Surrogate-model predictions

* R-3c Al2O3(0001) on R-3m Ba2NF(01-12): ML-predicted r2SCAN+rVV10 work of separation 1.73 J/m²
* cubic Pd13Te3(111) on cubic C(111): ML-predicted r2SCAN+rVV10 (remark: this method failed a lab check: work of separation) work of separation 3.82 J/m²
* orthorhombic SrSn(001) on face-centered cubic Al(111): ML-predicted r2SCAN+rVV10 work of separation 1.11 J/m²
* Pm-3m NbIr3(100) on Fm-3m MgSe(100): ML-predicted r2SCAN+rVV10 (remark: this method failed a lab check: work of separation) work of separation 2.08 J/m²